Estimates, from a fitted model

Each compound, then its ML-estimated electron affinity [eV]
ZnCd6In2Ag2S11 | 4.65
EuH6OZrCl3 | 3.37
CsAg | 1.68
Sr3PN | 1.01